Machine-learning estimates, not calculations

estimated r2SCAN+rVV10 gives tetragonal Sr4P2O(101) covered by orthorhombic V3B4(001) (remark: this method failed a lab check: work of separation) an interface separation energy of 1.44 J/m^2.
estimated r2SCAN+rVV10 gives cubic praseodymium hexaboride (111) covered by cubic TbHg(111) an interface separation energy of 2.23 J/m^2.